Machine-learning estimates (not first-principles results)

[ML-r2SCAN+rVV10] non-crystalline In59Hf20Sb21 (at.%) (remark: a learned potential made the glass): density = 8.16 g/cm³
[ML-r2SCAN] Nb84N16 glass (at.%) (remark: a learned potential made the glass; the modulus is about 15% above a fully relaxed glass's): Young's modulus = 146 GPa
[ML-r2SCAN on a learned potential's paths] Ti2SiO6 (P-1, no. 2), silicon hopping between interstitial positions, ion charge: 2, path: the easiest: migration barrier = 1.71 eV
[ML-r2SCAN+rVV10] Sr2IrC (Immm): shear modulus = 21.0 GPa
[ML-r2SCAN] Ca5Al2Zn3Ga5 (P-62m, no. 189): predicted band gap = 0.00 eV
[ML-r2SCAN and HSE06] Ba2CrAg2F9 (C2/c, no. 15): electronic permittivity = 2.56
[ML-r2SCAN] MoPd3Si4(210) surface (Pnma, no. 62): work function = 4.73 eV
[ML-r2SCANh] Sm3CoO6 (P-1, no. 2) (remark: without LO-TO splitting): top optical phonon = 657 cm⁻¹